Estimates, from a fitted model

For each compound: ML-estimated thermal conductivity [W/(m K)]; ML-estimated enthalpy of formation [eV/atom]; ML-estimated melting temperature [K]
Pb0.79Sn0.21S is 0.68, -0.49, 1100
GeNi₂S₃ is 9, -0.46, 1000
HfOsSb is 10, -0.54, 2200
CuN₂Pr (P4/nmm) is 10, -0.77, 1500
H₅NaO₃ is 2.1, -1.22, 440
KSiTe2 is 1.2, -0.65, 870
Cu₃NbS₃.₉₃Se₀.₀₇ is 3.8, -0.71, 1400
KBiSeO is 0.9, -1.13, 1000
Hf3Se4Cl (P-1) is 1.8, -1.53, 1700
Si₂Te₆Zn₃ is 2.1, -0.36, 990
Gd3TcO8 is 1.9, -3.07, 1900
BaGe₂Mg₃S₁₁Sn₃ is 0.78, -0.99, 1100
TlAg1.63Hg0.37Se2 is 0.26, -0.23, 840
LiBr₀.₉₈Cl₀.₀₂ is 1.5, -1.83, 810
CuOSbSe is 1.2, -0.71, 1000
CCePSe₂ (P4/nmm) is 2.2, -0.86, 1300
F₂K₂O₈Te₂Ti is 1.5, -2.10, 1100
CoO₆S₂ is 3.4, -1.42, 780
InRbTe₂ is 0.9, -0.81, 1000
Al₉CeCo₂ is 24, -0.43, 1500
BaCS₃ is 1.1, -1.13, 1000
K3Br2F13 is 0.8, -1.62, 480
O₇Sc₀.₇₂Si₂Tb₁.₂₈ is 3.8, -3.57, 2000
DyPtSb is 3.2, -1.28, 2000
cuprous fluoride (CuF) is 2.3, -1.20, 870
Ta2Cu is 25, 0.02, 1900
Mg2RuO4 is 6.0, -2.25, 1800
RbMnAsO4 is 2.0, -1.93, 1300
GaS₃Si is 2.8, -0.88, 1000
As₂Gd₂K₂S₉ is 1.2, -1.20, 1100
BaNiSb is 12, -0.73, 1300
Cl₃Cs₃I₆Sm₂ is 0.40, -1.99, 980